Surrogate-model predictions

1. 4H-SiC, 0 state of interstitially diffusing Mn: estimated HSE06 migration energy 2.5 eV
2. wurtzite AlN (space group P63mc), Re_Al-Te_N complex: ML-estimated HSE06 (remark: shallow levels aren't counted) +2/+1 level, VBM-referenced 2.56 eV